Crystal	Symmetry	Case	Theory	Remark	Result
a-Sc0.58Ti0.42O1.71	-	-	ML-r²SCAN+rVV10	a learned potential made the glass	formation energy -3.60 eV atom⁻¹
monoclinic SmEr9Bi2Pt2Sn7Ge2SiO42	C2/m	temperature: 300	ML-r2SCAN meta-GGA	-	lattice contribution to the thermal conductivity at room temperature (directional average, single isotope per element, r2SCAN + BTE) 2.14 W/m·K
a-SiWOxNy (Si:W = 74:26, O:N = 30:70)	-	-	ML-r²SCAN+rVV10	a learned potential made the glass	formation energy -1.43 eV atom⁻¹
1L-Sb2Te3 on a Mo (110) electrode	-	-	ML-r²SCAN+rVV10 with HSE06 band edges	this method failed a lab check	φ_Bn -0.27 eV
monoclinic HfZnMo2I2O14	Cc	-	ML-r2SCAN meta-GGA	-	formation energy -1.69 eV atom⁻¹
(10-12) trigonal silver indium sulfide surface	P-3m1	from the bulk band edges	ML-HSE06 hybrid DFT	-	ionization energy 5.91 eV
ZnSe0.5Te0.5/Zn0.5Mg0.5Se on GaAs(001)	-	-	ML-HSE06 + spin-orbit coupling	this method failed a lab check	valence band offset E_v(first layer) − E_v(second layer) 1.15 eV
tetragonal Zn2OS	I-42d	fluorine replacing sulfur	ML-DD-RSH-CAM	further charges may be stable	ε(1+/0) − E_v 3.31 eV